Estimates from a network trained on simulations for real and hypothetical materials (not simulated directly).

## Au7Ni3Mn3Zr15 [P4mm]
ML-DFT-r2SCAN results
lowest plasma frequency: 1.49 eV